Machine-learning estimates for materials that may not exist (not simulated directly):

When amorphous 55.2Al₂O₃–17.2Ta₂O₅–17.2TiO₂–10.3HfO₂ (mol%) is calculated with ML-r²SCAN+rVV10 (remark: a learned potential made the glass), the ΔEf is -3.22 eV atom⁻¹.